Q: What does ML-r2SCAN+U give for Ga3Ac2Sb3O14 [C2/m]?
A: The K/G is 1.99.

Task: estimate the ML-r2SCAN+rVV10 result for RhBr3 [C2/m].
Answer: K/G 1.78

Q: What does ML-r2SCAN give for La6V3Ag5Au4Br18 [R3m]?
A: The K/G is 3.37.

Q: What does ML-r2SCAN give for TiAlBr2 [R-3m]?
A: The K/G is 1.81.

Q: What does ML-r2SCAN+rVV10 give for C15H9BrMnN3O3 [P-1]?
A: The K/G is 2.44.

Q: What does ML-r2SCAN give for ZrCrAl5 [P4/mmm]?
A: The K/G is 1.46.

Q: What does ML-r2SCAN give for Ba33Mg2In14Ge12Au12 [I-4]?
A: The K/G is 2.01.

Task: estimate the ML-r2SCAN result for SrMg2PdAl [I4mm].
Answer: K/G 2.77

Q: What does ML-r2SCAN give for CaIrGa [Imma]?
A: The K/G is 2.18.

Task: estimate the ML-r2SCAN+rVV10 result for C18H18Cl2F2O2 [P-1].
Answer: K/G 2.35

Q: What does ML-r2SCAN give for YRuFeGa2 [I-4m2]?
A: The K/G is 3.14.

Task: estimate the ML-r2SCAN result for Ni2Ge2Se3S [Fmm2].
Answer: K/G 1.96

Task: estimate the ML-r2SCAN result for LaAu2 [P-3m1].
Answer: K/G 4.60

Q: What does ML-r2SCAN+U give for CoWO3(SeO4) [P2_1/c]?
A: The K/G is 1.87.

Task: estimate the ML-r2SCAN+rVV10 result for Ca4OCl6 [P6_3mc].
Answer: K/G 2.44

Task: estimate the ML-r2SCAN result for Zr2Ti2Co2Ga5 [P2/m].
Answer: K/G 1.66